Surrogate-model predictions

We ran surrogate DFT-HSE06 on Hf on Mo's site next to Nb on Mo's site in 2H-MoS2 in P63/mmc (remark: shallow levels aren't counted) and found that its (3-/2-) charge transition level below the CBM is 0.37 eV.

When tin at the silicon position complexed with sulfur at the silicon position in zinc-blende Si0.5Ge0.5 (ordered alloy structure) is calculated with ML-DFT-HSE06, the association energy (energy released on pairing) for (S_Si-Sn_Si)^0 from S_Si^0 + Sn_Si^0 is 0.15 eV.

We ran surrogate DFT-HSE06 on a lithium interstitial defect complexed with gallium at the oxygen position in rock-salt MgO and found that its association energy (energy released on pairing) for (Ga_O-Li_i)^2+ from Ga_O^+ + Li_i^+ is -0.01 eV.

We ran ML-estimated DFT-HSE06 on S migration by the interstitial mechanism in HfO2 in Pca21 (polar orthorhombic, charge 0) and found that its migration barrier is 0.97 eV.

When sodium at the zirconium position complexed with boron at the zirconium position in zircon (ZrSiO4) is calculated with ML-DFT-HSE06, the association energy (energy released on pairing) for (B_Zr-Na_Zr)^4- from B_Zr^- + Na_Zr^3- is -0.31 eV.

When a hydrogen interstitial defect complexed with a chromium interstitial defect in corundum (Al2O3) is calculated with ML-estimated DFT-HSE06, the association energy (energy released on pairing) for (Cr_i-H_i)^2+ from Cr_i^+ + H_i^+ is -0.11 eV.

When a manganese interstitial defect complexed with magnesium at the aluminum position in B3 AlAs is calculated with ML-estimated DFT-HSE06, the association energy (energy released on pairing) for (Mg_Al-Mn_i)^- from Mg_Al^- + Mn_i^0 is 0.2 eV.

We ran estimated DFT-HSE06 on selenium at the oxygen position complexed with arsenic at the hafnium position in ordered Hf0.5Zr0.5O2 in Pc (ordered alloy structure) (remark: shallow levels aren't counted) and found that its (3-/-) charge transition level above the VBM is 4.78 eV.

When an oxygen interstitial defect complexed with a boron monovacancy in cubic BAs in F-43m is calculated with ML-DFT-HSE06, the association energy (energy released on pairing) for neutral pair from neutral constituents is 1.54 eV.

When a nitrogen interstitial defect complexed with substitutional carbon in Ge-I is calculated with estimated DFT-HSE06, the association energy (energy released on pairing) for (C_Ge-N_i)^- from C_Ge^0 + N_i^- is 0.96 eV.

We ran ML-estimated DFT-HSE06 on Si on Be's site next to Si on Be's site in wurtzite BeO in P63mc and found that its association energy (energy released on pairing) for (Si_Be-Si_Be)^2+ from Si_Be^0 + Si_Be^2+ is 0.44 eV.

When F migration by the interstitial mechanism in Ta in Im-3m (bcc) is calculated with ML-predicted DFT-r2SCAN, the migration barrier is 0.73 eV.

We ran ML-estimated DFT-HSE06 on substitutional tin complexed with substitutional silver in diamond cubic Si (remark: shallow levels aren't counted) and found that its (-/0) charge transition level above the VBM is 0.77 eV.

When a vanadium interstitial defect complexed with a nickel interstitial defect in zircon-type HfSiO4 is calculated with ML-predicted DFT-HSE06, the association energy (energy released on pairing) for Fermi level at the conduction band minimum is -0.08 eV.

We ran surrogate DFT-HSE06 on interstitial iodine (I_i) diffusion in fluorite-type CaF2 (+1 charge state) and found that its migration barrier is 1.4 eV.

We ran ML-DFT-HSE06 on an oxygen interstitial defect complexed with an oxygen interstitial defect in wurtzite GaN (remark: shallow levels aren't counted) and found that its (2-/0) charge transition level above the VBM is 2.48 eV.

When a fluorine interstitial defect complexed with strontium at the silicon position in α-quartz SiO2 in P3_221 is calculated with ML-predicted DFT-HSE06 (remark: shallow levels aren't counted), the (3-/2-) charge transition level below the CBM is 3.39 eV.

We ran ML-DFT-r2SCAN on interstitial gold (Au_i) diffusion in zinc-blende BN (+1 charge state) and found that its migration barrier is 1.42 eV.

We ran surrogate DFT-HSE06 on Mn migration by the interstitial mechanism in LaAlO3 in R-3c (rhombohedral, charge +3) and found that its migration barrier is 1.43 eV.

When a lanthanum monovacancy complexed with titanium at the lanthanum position in A-La2O3 is calculated with estimated DFT-HSE06, the association energy (energy released on pairing) for neutral pair from neutral constituents is 3.51 eV.

We ran ML-estimated DFT-HSE06 on an oxygen interstitial defect complexed with iodine at the tellurium position in zinc-blende CdTe and found that its association energy (energy released on pairing) for neutral pair from neutral constituents is 0.18 eV.

When an oxygen monovacancy complexed with chlorine at the oxygen position in Si2N2O in Cmc2_1 is calculated with surrogate DFT-HSE06, the association energy (energy released on pairing) for (Cl_O-V_O)^- from Cl_O^- + V_O^0 is 0.41 eV.

We ran surrogate DFT-r2SCAN on Fe migration by the interstitial mechanism in Si3N4 in P63/m (β-phase, charge +3) and found that its migration barrier is 0.54 eV.

When a zirconium-on-oxygen antisite complexed with yttrium at the zirconium position in monoclinic ZrO2 in P2_1/c is calculated with ML-predicted DFT-HSE06, the association energy (energy released on pairing) for neutral pair from neutral constituents is 3.93 eV.

When Zn on Al's site next to Zn on Al's site in wurtzite AlN in P63mc is calculated with surrogate DFT-HSE06, the association energy (energy released on pairing) for neutral pair from neutral constituents is 0.17 eV.

When interstitial nickel (Ni_i) diffusion in zinc-blende InP (neutral) is calculated with ML-DFT-r2SCAN, the migration barrier is 0.69 eV.

We ran ML-DFT-HSE06 on indium at the carbon position complexed with germanium at the carbon position in 4H-SiC (remark: shallow levels aren't counted) and found that its (+/2+) charge transition level below the CBM is 2.75 eV.

When interstitial tantalum (Ta_i) diffusion in zinc-blende GaP (+3 charge state) is calculated with surrogate DFT-r2SCAN, the migration barrier is 1.77 eV.

We ran ML-DFT-HSE06 on phosphorus at the arsenic position complexed with a gallium-on-arsenic antisite in zinc-blende GaAs (remark: shallow levels aren't counted) and found that its (-/0) charge transition level below the CBM is 0.82 eV.

We ran ML-predicted DFT-r2SCAN on Co migration by the interstitial mechanism in ZnTe in F-43m (zinc-blende, charge +1) and found that its migration barrier is 0.37 eV.

When interstitial copper (Cu_i) diffusion in bixbyite Y2O3 (neutral) is calculated with estimated DFT-r2SCAN, the migration barrier is 0.75 eV.

When C on Ga's site next to Na on Ga's site in beta-Ga2O3 in C2/m is calculated with ML-predicted DFT-HSE06, the association energy (energy released on pairing) for (C_Ga-Na_Ga)^- from C_Ga^+ + Na_Ga^2- is 1.54 eV.